Surrogate-model predictions

At the ML-r2SCAN+rVV10 level, I4/mcm RbN3(001) on Pa-3 PtAs2(100) shows a work of separation of 0.59 J/m².